Approximate values from a learned model for real and hypothetical materials.

Calculations on amorphous B67Ta33 oxide with ML-r²SCAN with HSE06's shift (remark: a learned potential made the glass; this method failed a lab check) yield an estimated Tauc band gap of 5.12 eV.

Calculations on Si₀.₈₉La₀.₀₈Ti₀.₀₃Ox glass with ML-r²SCAN with HSE06's shift (remark: a learned potential made the glass; this method failed a lab check) yield an estimated Tauc band gap of 5.50 eV.